Estimates, from a fitted model

Columns: ML-estimated bandgap [electron volts]; ML-estimated compression modulus [gigapascals]; ML-estimated mean atomic volume [Å³]; ML-estimated low-frequency dielectric constant
Ir2Sn3S3 is 0.74, 118, 20.5, 21.2
PbBiS0.2O1.8Br (space group I4/mmm) is 2.18, 48.2, 20.7, 45.3
CsYCdIn2O6 is 3.11, 107, 15.45, 14.8
EuCu1.9Co0.1GeS4 is 2.23, 65, 20.4, 11.0
CsPb2Cl1.81Br3.19 is 3.92, 14.8, 32.6, 23.0
K3Y0.97Ce0.03P2O8 is 7.61, 55, 14.76, 8.8
Ag1.7Li0.3S is 1.19, 55, 18.97, 16.0
Bi2Te2.3S0.7 is 0.25, 37.7, 32.0, 109